Estimates, from a fitted model

For each compound: ML-estimated lowest direct gap [eV]; ML-estimated thermal conductivity λ [W/mK]
Rh1.98Ru0.02O3: 1.22 18.0
ZnAlGaO4: 5.80 8.1
ZnN2O6: 5.19 1.96
Na2SnS3: 3.18 1.54
Ge0.99Sb0.01: 0.77 16.4
Ca3.16Tb0.84Bi3: 0.59 1.18
KYNb6Hg9O26: 3.34 1.04
NaNbAg2Se4: 2.13 0.86
Ni0.04Ge3As3Ru0.96: 0.96 3.39
B6Sb: 3.05 47.7
BaErCuTe3: 1.43 0.96
Ag2GeHgSe4: 0.86 0.433
Si0.0612Pt0.0068Ge0.916Ga0.016: 0.80 7.3
Sr2BiO4: 1.53 1.94
Co0.067Ir0.603Se2: 0.60 2.84
LaSI: 3.38 1.03
ordered In0.375Ga0.625N: 2.42 33.8
SmAgS2: 2.50 0.94
FeSe0.97S0.03: 0.93 4.21
Rb3Ta2CuSe12: 1.57 0.72
AlSe: 3.05 14.3
(CH3PH3)3Sb2Li9: 3.24 1.74
GdFeS3: 0.95 1.63
AgZn2InSe4: 1.60 1.80